Surrogate-model predictions for known or invented materials.

F-43m SiC(110) on R-3c Ba3W2O9(11-23) / ML-r²SCAN+rVV10 with HSE06 band edges / CBO (SiC − Ba₃W₂O₉): -0.1 eV
R-3c TeO3(11-20) on Fm-3m CaSe(100) / ML-r²SCAN+rVV10 with HSE06 band edges / CBO (TeO₃ − CaSe): -2.3 eV
tetragonal HgCdTe₂(001) [zincblende (100)] on a monoclinic Zn₃Mo₂O₉(001) substrate / ML-r²SCAN+rVV10 with HSE06 band edges / CBO (HgCdTe₂ − Zn₃Mo₂O₉): -1.8 eV
cubic Cs₂PbCl₆(110) on a cubic GaAs(110) substrate / ML-r²SCAN+rVV10 with HSE06 band edges / CBO (Cs₂PbCl₆ − GaAs): -1.1 eV
pyrite-type RuTe₂(100) on an orthorhombic BaPdS₂(110) substrate / ML-r²SCAN+rVV10 with HSE06 band edges / CBO (RuTe₂ − BaPdS₂): -0.7 eV
cubic RbBr(100) on a cuprite Cu₂O(111) substrate, fit 2 / ML-r²SCAN+rVV10 with HSE06 band edges / CBO (RbBr − Cu₂O): 0.9 eV
P-3m1 HfS2(0001) on P-3m1 SrZn2As2(0001) / ML-r²SCAN+rVV10 with HSE06 band edges / CBO (HfS₂ − SrZn₂As₂): -0.8 eV
Cmc21 Rb2Se3(110) on I41/a SrMoO4(001) / ML-r²SCAN+rVV10 with HSE06 band edges / CBO (Rb₂Se₃ − SrMoO₄): -0.6 eV
F-43m CdS(110) on I4/mmm Ba2HfS4(001) / ML-r²SCAN+rVV10 with HSE06 band edges / CBO (CdS − Ba₂HfS₄): 0.4 eV
cubic InSb(110) on an orthorhombic YAlO₃(100) substrate / ML-r²SCAN+rVV10 with HSE06 band edges / CBO (InSb − YAlO₃): -3.4 eV
tetragonal ZrO₂(001) on an orthorhombic YF₃(010) substrate / ML-r²SCAN+rVV10 with HSE06 band edges / CBO (ZrO₂ − YF₃): -2.4 eV
hexagonal ScAl₃C₃(0001) on a cubic InP(111)A substrate, fit 2 / ML-r²SCAN+rVV10 with HSE06 band edges / CBO (ScAl₃C₃ − InP): 0.2 eV
perovskite KMgH₃(110) on a cubic InP(111)B substrate / ML-r²SCAN+rVV10 with HSE06 band edges / CBO (KMgH₃ − InP): 0.7 eV
tetragonal Zr₃GeO₈(001) on a tetragonal Bi₂OS₂(001) substrate / ML-r²SCAN+rVV10 with HSE06 band edges / CBO (Zr₃GeO₈ − Bi₂OS₂): 2.0 eV
orthorhombic YF₃(101) on a hexagonal ScAl₃C₃(101̄2) substrate, fit 2 / ML-r²SCAN+rVV10 with HSE06 band edges / CBO (YF₃ − ScAl₃C₃): 2.7 eV
TiO₂(101) [I4₁/amd] on an orthorhombic Sr₂Ge(100) substrate / ML-r²SCAN+rVV10 with HSE06 band edges / CBO (TiO₂ − Sr₂Ge): -0.6 eV
cubic KCl(110) on an orthorhombic ZrGeTe₄(010) substrate / ML-r²SCAN+rVV10 with HSE06 band edges / CBO (KCl − ZrGeTe₄): 3.2 eV
cubic CdSe(110) on a cubic C(111) substrate, fit 2 / ML-r²SCAN+rVV10 with HSE06 band edges / CBO (CdSe − C): -3.7 eV
orthorhombic InGaN₂(110) [wurtzite (10-10)] on a tetragonal CuGaTe₂(110) substrate / ML-r²SCAN+rVV10 with HSE06 band edges / CBO (InGaN₂ − CuGaTe₂): -0.8 eV
orthorhombic BaPdS₂(110) on a tetragonal BaTiO₃(210) substrate / ML-r²SCAN+rVV10 with HSE06 band edges / CBO (BaPdS₂ − BaTiO₃): -0.2 eV
monoclinic ScTaO₄(110) on a rhombohedral CaCN₂(011̄2) substrate, fit 2 / ML-r²SCAN+rVV10 with HSE06 band edges / CBO (ScTaO₄ − CaCN₂): -0.8 eV
fluorite CaF₂(111) on an orthorhombic La₂TiO₅(001) substrate / ML-r²SCAN+rVV10 with HSE06 band edges / CBO (CaF₂ − La₂TiO₅): 1.6 eV
tetragonal Pb₂ZrTiO₆(100) [perovskite (110)] on a tetragonal Sr₄As₂O(001) substrate / ML-r²SCAN+rVV10 with HSE06 band edges / CBO (Pb₂ZrTiO₆ − Sr₄As₂O): -0.5 eV
tetragonal Sr₄P₂O(001) on a rhombohedral TlBiS₂(101̄1) substrate, fit 2 / ML-r²SCAN+rVV10 with HSE06 band edges / CBO (Sr₄P₂O − TlBiS₂): 1.6 eV